Estimates for ideal, clean interfaces

Compound; Theory; Remark; Result
P4/mmm MnAl(201)/Fm-3m Cu(111); estimated r²SCAN+rVV10; -; separation work 2.81 J/m2
P-31m InSiTe3(0001)/P-3m1 Li2CeP2(0001); estimated r²SCAN+rVV10; -; separation work 0.51 J/m2
P63/mmc Nb4AlC3(0001)/Fm-3m NaCl(100); estimated r²SCAN+rVV10; this method failed a lab check: work of separation; separation work 0.37 J/m2
Fm-3m PbTe(111)/Pn-3m SiC2N4(111); estimated r²SCAN+rVV10; -; separation work 0.72 J/m2
Fm-3m Rh(100)/Fd-3m LaRh2(111); estimated r²SCAN+rVV10; -; separation work 3.68 J/m2
P-3m1 Ta2C(01-11)/R-3m Al4C3(0001); estimated r²SCAN+rVV10; this method failed a lab check: work of separation; separation work 2.03 J/m2
P42/mnm MoO2(101)/Fd-3m MgCu2(111); estimated r²SCAN+rVV10; -; separation work 2.33 J/m2
P-6m2 LiPd(0001)/I4/mmm Sr4As2O(101); estimated r²SCAN+rVV10; this method failed a lab check: work of separation; separation work 1.42 J/m2
I41/amd YSi2(001)/Pnma SrSnO3(010); estimated r²SCAN+rVV10; this method failed a lab check: work of separation; separation work 2.13 J/m2
film of La(001) on YF3(111) (β-YF3 structure); estimated r²SCAN+rVV10; this method failed a lab check: a work of adhesion's change between two substrates; ideal work of separation (W_sep) 0.9 J/m2
Pm-3m NbO(100) on Fm-3m GdSb(100); estimated r²SCAN+rVV10; -; separation work 2.99 J/m2
Fm-3m Ca(100)/P3121 B2O3(01-11); estimated r²SCAN+rVV10; this method failed a lab check: work of separation; separation work 0.99 J/m2
P4/mbm Mo3B2(201)/Fdd2 Y3Ge5(001); estimated r²SCAN+rVV10; -; separation work 2.78 J/m2
Pm-3m ScAl3(110)/Pm-3m CsBr(110); estimated r²SCAN+rVV10; this method failed a lab check: work of separation; separation work 0.77 J/m2
Pm-3n Mo3Ge(100)/Pnma Sr3SiO(010); estimated r²SCAN+rVV10; this method failed a lab check: work of separation; separation work 1.92 J/m2
I4/mmm In(110)/I4/m Ga2Te5(100); estimated r²SCAN+rVV10; this method failed a lab check: work of separation; separation work 0.4 J/m2